Estimated by a model fitted to DFT

surrogate r2SCAN+rVV10 predicts that a hexagonal Zr5Al3C(0001)/hexagonal Be(0001) stack has a work of separation of 3.2 J/m².
surrogate r2SCAN+rVV10 gives Pm-3m Pd3Sn(110) on Fm-3m Cu(111) a work of separation of 3.1 J/m².
surrogate r2SCAN+rVV10 predicts that a C15 PrMg2(100)/CsCl-type NdCd(100) stack has a work of separation of 1.9 J/m².
surrogate r2SCAN+rVV10 predicts that a B27-TiB(001)/cubic HfO2(110) stack (remark: this method failed a lab check: work of separation) has a work of separation of 2.5 J/m².
surrogate r2SCAN+rVV10 predicts that a hexagonal Re(10-10)/cubic MgPd(111) stack has a work of separation of 3.3 J/m².
surrogate r2SCAN+rVV10 predicts that a cubic PdCu3(100)/cubic TaC(100) stack has a work of separation of 2.6 J/m².
surrogate r2SCAN+rVV10 gives a CsCl-type PrCd(110)/tetragonal InGaP2(100) [zincblende (110)] stack (remark: this method failed a lab check: work of separation) a work of separation of 2.2 J/m².
surrogate r2SCAN+rVV10 gives a β-W(100)/tetragonal ZrO2(001) stack (remark: this method failed a lab check: work of separation) a work of separation of 2.8 J/m².